(110)-oriented VNaO₃ surface (P2₁/c) by ML-r²SCAN → ionization energy 7.29 eV
(10-10)-oriented SrNaSb surface (P6₃/mmc) by ML-r2SCAN+rVV10 → ionization energy 2.96 eV
(010)-oriented Mo₂GdCsO₈ surface (P2/c) by ML-r²SCAN → ionization energy 5.90 eV
(0001)-oriented CsGaS₂O₈ surface (P-3) by ML-r²SCAN → ionization energy 5.69 eV
(11-22)-oriented HoHSe surface (P-6m2) by ML-r2SCAN+rVV10 (remark: 4f levels left out) → ionization energy 4.86 eV
(110)-oriented TeO₂ surface (Pbcn) by ML-r²SCAN → ionization energy 6.20 eV
(100)-oriented InLaSrO₄ surface (Pca2₁) by ML-r²SCAN → ionization energy 4.53 eV
(010)-oriented InSc₂La₃N₆ surface (Pna2₁) by ML-r2SCAN+rVV10 → ionization energy 3.17 eV
(012)-oriented Zn₄Mn₈Te₃Se₆S₃ surface (Pmm2) by ML-r²SCAN → ionization energy 5.60 eV
(10-14)-oriented LuGaAl₂O₆ surface (R-3) by ML-r²SCAN → ionization energy 6.64 eV
(211)-oriented PdRbAsS₄ surface (I4/mcm) by ML-r2SCAN+rVV10 → ionization energy 5.23 eV
(010)-oriented LaLiO₂ surface (P2₁/c) by ML-r²SCAN → ionization energy 4.60 eV
Bi3GaS6 (Cmc21), (110) surface by ML-r2SCAN+rVV10 → ionization energy 5.94 eV
(11-2)-oriented Ca₅Si₂N₆ surface (C2/c) by ML-r²SCAN → ionization energy 2.89 eV
Mg3TiSi2N6 (Pna21), (100) surface by ML-r²SCAN → ionization energy 4.65 eV
(10-10)-oriented MgHg₂S₃ surface (P3m1) by ML-r2SCAN+rVV10 → ionization energy 6.01 eV
(101)-oriented Ga₄PtCs₆S₁₀ surface (Immm) by ML-r²SCAN → ionization energy 3.76 eV
(110)-oriented Ta₃Ca₂O₈ surface (C2/m) by ML-r²SCAN → ionization energy 3.27 eV
C16H20N2O8 (P-1), (011) surface by ML-r2SCAN+rVV10 → ionization energy 5.87 eV
(11-20)-oriented Ga₃O₄ surface (R3m) by ML-r²SCAN → ionization energy 6.08 eV
(10-12)-oriented Sr₃PN surface (P6₃/mmc) by ML-r2SCAN+rVV10 → ionization energy 2.12 eV
Sc2Te3 (Fddd), (010) surface by ML-r²SCAN → ionization energy 5.14 eV
(0001)-oriented Na₄RbFrP₂ surface (R-3m) by ML-r²SCAN → ionization energy 1.68 eV
(010)-oriented AuKP₂ surface (C2/c) by ML-r²SCAN → ionization energy 3.13 eV